Estimated by a model fitted to DFT

formula; method; remark; interfacial work of separation [J/m2]
cubic ZnTe(110) covered by cubic Nb(110); surrogate r²SCAN+rVV10; this method failed a lab check: work of separation; 1.93
P21/c Co2Al9(101) on Fm-3m PtSn2(111); surrogate r²SCAN+rVV10; -; 1.88
monoclinic Pt₆Si₅(001) covered by hexagonal LaGa₂(101̄2); surrogate r²SCAN+rVV10; -; 2.65
cubic Ni₃Si(110) covered by orthorhombic Nb₃B₄(001); surrogate r²SCAN+rVV10; -; 5.66
cubic Pd(111) covered by monoclinic TaTe₂(201̄); surrogate r²SCAN+rVV10; -; 1.75
rhombohedral RhF₃(101̄4) covered by rhombohedral PtCoO₂(0001); surrogate r²SCAN+rVV10; this method failed a lab check: work of separation; 3.53
P63/mcm Hf5Ge3(10-10) on Im-3m Cs(110); surrogate r²SCAN+rVV10; -; 0.87
P6/mmm ThIr5(10-10) on P63/mmc Ru(10-10); surrogate r²SCAN+rVV10; -; 5.76